Machine-learning estimates, not calculations

Crystal; Space group; System; Theory; Remark; Result
4H-SiC; -; Mg on Si's site next to Na on C's site; ML-estimated HSE06; shallow levels aren't counted; thermodynamic +3/+2 level above the valence band 0.12 eV
orthorhombic Si2N2O; -; Se on N's site next to interstitial Na; estimated HSE06; shallow levels aren't counted; position of the +2/0 level above the VBM 3.73 eV
ceria (CeO2); Fm-3m; Fe in place of one Ce atom next to Sn at a Ce site; surrogate HSE06; shallow levels aren't counted; +2/+1 level relative to the VBM 0.59 eV
zircon (ZrSiO4); -; nearest-neighbor pair of lithium at a zirconium site and chlorine replacing an oxygen atom; ML-estimated HSE06; shallow levels aren't counted; transition level above valence band (+3/+2) 0.06 eV